Learned estimates of DFT results for possibly hypothetical materials (not calculations)

When Rh24Ni7TcMn7Mg (space group P4/nmm) is calculated with ML-r2SCAN, the g(E_F) is 1.0 per eV per atom.